Approximate values from a learned model for materials that may not exist (not first-principles results).

When orthorhombic AlZr$_3$N$_5$ (Pmm2) is calculated with ML-r2SCAN, the predicted electronic band gap is 0.32 eV.

When triclinic CaPd$_5$C$_3$ (P$\bar{1}$) is calculated with ML-r2SCAN, the formation energy from the elements is -0.16 eV/atom.

We ran ML-r2SCAN on hexagonal Hf$_4$ZnCN$_2$ (P$\bar{6}$m2) and found that its Drude plasma energy ħΩ_p is 3.70 eV.

When Cd (0001) on a LaGaO$_3$ (010) substrate is calculated with ML-r2SCAN+rVV10 with HSE06 band edges, the φ$_{Bn}$ is 2.43 eV.

We ran ML-r2SCAN on a-Si$_{0.79}$La$_{0.11}$Zr$_{0.1}$O$_{0.62}$N$_{0.89}$ (remark: a learned potential made the glass) and found that its zero-frequency dielectric constant is 10.9.

When trigonal As$_2$NiSe$_6$ (P$\bar{3}$m1) is calculated with ML-r2SCAN+rVV10, the bulk modulus K is 44.5 GPa.

We ran ML-r2SCAN on yttrium copper zinc arsenide (YCuZnAs2) (P3m1) and found that its ion-clamped dielectric constant (r²SCAN) is 17.1.

When a-Ga$_{24}$As$_{35}$Se$_{41}$ (at.%) is calculated with ML-r2SCAN (remark: a learned potential made the glass), the zero-frequency dielectric constant is 13.3.

We ran ML-r2SCAN on amorphous Mo$_{74}$Cu$_{26}$ alloy (at.%) (remark: a learned potential made the glass; the modulus is about 15% above a fully relaxed glass's) and found that its elastic modulus (E) is 154 GPa.

When amorphous Hf0.8Al0.2O1.38N0.35 on Si is calculated with ML-r2SCAN with hybrid band edges (remark: a learned potential made the glass; this method failed a lab check), the CBO (Hf$_{0.8}$Al$_{0.2}$O$_{1.38}$N$_{0.35}$ minus Si) is 1.19 eV.

When tetragonal TeO$_2$ (110) grown on paraelectric BaAl$_2$O$_4$ (0001) is calculated with ML-r2SCAN+rVV10 with HSE06 band edges, the barrier height for holes going from TeO$_2$ to BaAl$_2$O$_4$ is 0.72 eV.

When triclinic K$_2$Zn$_{21}$Se$_{22}$ (P1) is calculated with ML-r2SCAN+rVV10, the bulk modulus K is 57 GPa.

We ran ML-r2SCAN with HSE06's shift on amorphous Si67Sr21C12 oxide (remark: a learned potential made the glass; this method failed a lab check) and found that its predicted E$_g$ (Tauc) is 6.55 eV.

When ZnCo2O4 (P21/c) is calculated with ML-r2SCAN, quasi-harmonic to first order, the α$_V$/3 at room temperature (r2SCAN) is 7.4 ppm/°C.

We ran ML-r2SCAN+rVV10 with HSE06 band edges on W (110) on a GaPO$_4$ (01$\bar{1}$2) substrate and found that its φ$_{Bn}$ is 2.50 eV.

We ran ML-r2SCAN on orthorhombic TeO$_2$(010) surface (Pnna) (from the bulk band edges) and found that its IP is 6.45 eV.